Surrogate-model predictions

According to estimated HSE06, Re_Ga-Li_Ga in zinc-blende GaAs has a binding energy (positive if they attract) (Li_Ga(-2) + Re_Ga(+1) → Li_Ga–Re_Ga(-1)) of 0.68 eV.